Predictions of a model fitted to DFT for possibly hypothetical materials (not calculations)

Task: estimate the ML-DFT (r2SCAN) result for AuZr on amorphous Al2O3 with 7 O/nm² between them (remark: a learned potential made the glass).
Answer: unrelaxed work of separation 3.40 J m⁻²

Task: estimate the ML-HSE06 + SOC result for the In0.6875Ga0.3125As0.5P0.5/InGaP (75% In) heterojunction (substrate: Ge(110)) (remark: this method failed a lab check).
Answer: valence band offset of In0.6875Ga0.3125As0.5P0.5 with respect to In0.75Ga0.25P 0.34 eV

Q: What does ML-G0W0 with spin-orbit coupling give for tetragonal Li2In4GaAlSb4S4 in No. 111?
A: The estimated electronic band gap is 0.78 eV.

Task: estimate the ML-DFT (r2SCAN) result for amorphous SiO2/HfO2 with an oxide layer of 50% Ge and 50% Y (remark: a learned potential made the glass; this method failed a lab check; the HfO2 is largely crystalline).
Answer: Vt shift -0.190 V

Task: estimate the ML-DFT (r2SCAN) result for the interface between Co3Zr and a-SiO2 (remark: a learned potential made the glass; this method failed a lab check).
Answer: effective work function (EWF) 3.85 eV

Task: estimate the ML-HSE06 with spin-orbit coupling where it matters, averaged at 300 K, over all directions result for orthorhombic Zn2Fe4SiGeTe4S4 in No. 36.
Answer: direction-averaged hole mass from HSE06 1.41 m0

Task: estimate the ML-hybrid DFT (HSE06) result for tetragonal B3As3N8 in No. 81.
Answer: estimated electronic band gap 3.73 eV

Q: What does ML-hybrid DFT (HSE06) give for Br on the Se site in orthorhombic CuP2Se in No. 61 (remark: further charges may be stable)?
A: The (0/-1) acceptor level above the valence band is 0.78 eV.

Task: estimate the ML-r²SCAN with HSE06's shift result for amorphous Al49Co28Cr23 oxide (remark: a learned potential made the glass; this method failed a lab check).
Answer: estimated E_Tauc 3.72 eV

Q: What does ML-r²SCAN+rVV10 give for Cd12Te3SeS8 in Cm (temperature: 300)?
A: The directionally averaged lattice thermal conductivity κl at room temperature for a monoisotopic composition (Peierls–Boltzmann equation, r2SCAN) is 3.22 W/mK.

Task: estimate the ML-r²SCAN+rVV10 result for Ba2ZnSb2 (010) with a Mo (100) overlayer (remark: this method failed a lab check).
Answer: work of interfacial separation 1.60 J m⁻²

Q: What does ML-r²SCAN+rVV10 give for amorphous In7Se76Te17 (remark: a learned potential made the glass)?
A: The Young's modulus is 16.1 GPa.

Task: estimate the ML-r²SCAN+rVV10 result for ZnSnF6 (01-12) with a bcc W (110) overlayer (remark: this method failed a lab check).
Answer: work of interfacial separation 1.55 J m⁻²

Q: What does ML-DFT (r2SCAN) give for rhombohedral Sr4HfN5 in No. 148?
A: The bulk modulus is 81 GPa.

Q: What does ML-r²SCAN+rVV10 give for trigonal CsAgCeCl6 in No. 163?
A: The hole mass is 24.5 m0.

Task: estimate the ML model of the study of a defect (r²SCAN+rVV10, against HSE06's band edges, with one trapped carrier's self-interaction removed) result for K vacancy in K2Li2Zn3S5 in P21 (remark: further charges may be stable).
Answer: defect formation energy at mid-gap under the most favorable growth conditions -0.09 eV

Task: estimate the ML-DFT (r2SCAN) result for LaTiAsO6 in P312.
Answer: shear modulus of elasticity 63 GPa

Task: estimate the ML-DFT (r2SCAN) result for orthorhombic LaScPt4 in No. 63.
Answer: Drude plasma energy ħΩ_p 3.04 eV

Task: estimate the ML-r²SCAN+rVV10 result for orthorhombic Cd3SeS2 in No. 43.
Answer: directionally averaged lattice thermal conductivity κl at room temperature for a monoisotopic composition (Peierls–Boltzmann equation, r2SCAN) 4.4 W/mK

Task: estimate the ML-DFT (r2SCAN) result for monoclinic Li6Zn3SiGe2Se12 in No. 7.
Answer: estimated electronic band gap 2.32 eV

Q: What does ML-r²SCAN with HSE06's shift give for amorphous Sr0.51Zr0.49O1.49 (remark: a learned potential made the glass; this method failed a lab check)?
A: The estimated E_Tauc is 5.19 eV.

Task: estimate the ML-hybrid DFT (HSE06) result for a H interstitial in scheelite-type RbIO4 (remark: further charges may be stable).
Answer: (+1/0) donor level above the valence band 2.93 eV

Task: estimate the ML-DFT (r2SCAN) result for the (114) surface of ScPdZnAl in I4/mmm.
Answer: meta-GGA (r2SCAN) adsorption energy for *S -2.94 eV

Task: estimate the ML-r²SCAN+rVV10 with HSE06 band edges result for BaSnO3 (100) on top of Rb2CaH4 (001).
Answer: valence band offset of BaSnO3 with respect to Rb2CaH4 0.20 eV